Estimated by a model fitted to DFT

Pm-3n Nb3Au(100) on Pca21 HfO2(100) by ML-r2SCAN+rVV10 (remark: this method failed a lab check: work of separation) -> W_sep 2.5 J/m²
YSe(100) [Fm3̄m]/InAs(100) [F4̄3m] stack by ML-r2SCAN+rVV10 (remark: this method failed a lab check: work of separation) -> W_sep 1 J/m²
V₂GaC(0001) [P6₃/mmc]/CuPN₂(110) [I4̄2d] stack by ML-r2SCAN+rVV10 (remark: this method failed a lab check: work of separation) -> W_sep 4 J/m²
Pt(001) on Al-ended V2AlC(0001) (211 MAX structure) by ML-r2SCAN+rVV10 (remark: this method has passed no lab check, and failed one on pairs that react) -> W_sep 5.4 J/m²
RuAl(110) [Pm3̄m]/Ti₃B₄(001) [Immm] stack by ML-r2SCAN+rVV10 -> W_sep 4.1 J/m²
Immm V3B4(110) on P-3m1 Zr5Te6(11-20) by ML-r2SCAN+rVV10 -> W_sep 2.5 J/m²
RuO₂(100) [P4₂/mnm]/Ir(111) [Fm3̄m] stack by ML-r2SCAN+rVV10 -> W_sep 2.3 J/m²
LaZn₅(112̄1) [P6/mmm]/MoO₂(001) [P4₂/mnm] stack by ML-r2SCAN+rVV10 -> W_sep 2 J/m²
Ca₄P₂O(001) [I4/mmm]/LiH(100) [Fm3̄m] stack by ML-r2SCAN+rVV10 -> W_sep 0.4 J/m²
Fm-3m LuS(100) on Pm-3m BaMoO3(100) by ML-r2SCAN+rVV10 -> W_sep 2.1 J/m²
Os(0001) [P6₃/mmc]/Nb₅Si₃(100) [I4/mcm] stack by ML-r2SCAN+rVV10 -> W_sep 5.1 J/m²
Ag(110) [Fm3̄m]/HfZrO₄(001) [P1̄] [baddeleyite (001)] stack by ML-r2SCAN+rVV10 (remark: this method failed a lab check: work of separation) -> W_sep 0.8 J/m²
RuAl(110) [Pm3̄m]/GeS(100) [Pnma] stack by ML-r2SCAN+rVV10 (remark: this method failed a lab check: work of separation) -> W_sep 1.7 J/m²
Cmce CoGe2(111) on Pm-3m CsPbCl3(110) by ML-r2SCAN+rVV10 (remark: this method failed a lab check: work of separation) -> W_sep 0.4 J/m²
Fm-3m ScS(100) on Pmmn Ag3Sn(100) by ML-r2SCAN+rVV10 -> W_sep 1 J/m²
HfH₂(112) [I4/mmm]/Ba₃Nb₂O₈(011̄2) [R3̄m] stack by ML-r2SCAN+rVV10 (remark: this method failed a lab check: work of separation) -> W_sep 1.4 J/m²
ZrAl₃(001) [I4/mmm]/ErSb(100) [Fm3̄m] stack by ML-r2SCAN+rVV10 -> W_sep 1.5 J/m²
Pnma GaO2H(100) on P63/m Si3N4(11-20) by ML-r2SCAN+rVV10 -> W_sep 1.3 J/m²
PtIn₂(111) [Fm3̄m]/LaH₂(111) [Fm3̄m] stack by ML-r2SCAN+rVV10 -> W_sep 1.4 J/m²
ScPt₃(100) [Pm3̄m]/ZrTe₃(001) [P2₁/m] stack by ML-r2SCAN+rVV10 -> W_sep 1.9 J/m²
Fm-3m ScS(100) on Pnma LaAsTe(001) by ML-r2SCAN+rVV10 (remark: this method failed a lab check: work of separation) -> W_sep 0.8 J/m²
PdHg(110) [P4/mmm]/ThSe₂(100) [Pnma] stack by ML-r2SCAN+rVV10 (remark: this method failed a lab check: work of separation) -> W_sep 0.8 J/m²
Fm-3m SrCl2(111) on R-3c InF3(0001) by ML-r2SCAN+rVV10 -> W_sep 0.5 J/m²
Pnma Ni3B(010) on R-3 MgTiO3(0001) by ML-r2SCAN+rVV10 (remark: this method failed a lab check: work of separation) -> W_sep 2.1 J/m²
P63/mmc Re(10-10) on P-3m1 La2O3(0001) by ML-r2SCAN+rVV10 (remark: this method failed a lab check: work of separation) -> W_sep 1.6 J/m²
P-3m1 Ag2F(10-10) on P213 FeSi(110) by ML-r2SCAN+rVV10 (remark: this method failed a lab check: work of separation) -> W_sep 2.1 J/m²
MoGe₂(001) [Pnma]/ThSiO₄(100) [I4₁/amd] stack by ML-r2SCAN+rVV10 (remark: this method failed a lab check: work of separation) -> W_sep 1.5 J/m²
Ti(0001) coating on wolframite-type InTaO₄(1̄11) by ML-r2SCAN+rVV10 (remark: this method failed a lab check: a work of adhesion's change between two substrates) -> W_sep 3.6 J/m²
Tc(101̄0) [P6₃/mmc]/YNiSb(100) [F4̄3m] stack by ML-r2SCAN+rVV10 (remark: this method failed a lab check: work of separation) -> W_sep 2.8 J/m²
Ta(100) [Im3̄m]/VB(010) [Cmcm] stack by ML-r2SCAN+rVV10 -> W_sep 5 J/m²
Pa-3 PdSb2(111) on Fd-3m HfW2(111) by ML-r2SCAN+rVV10 -> W_sep 4.2 J/m²
SrHg(100) [Pm3̄m]/ZnAl₂O₄(100) [Fd3̄m] stack by ML-r2SCAN+rVV10 (remark: this method failed a lab check: work of separation) -> W_sep 2.9 J/m²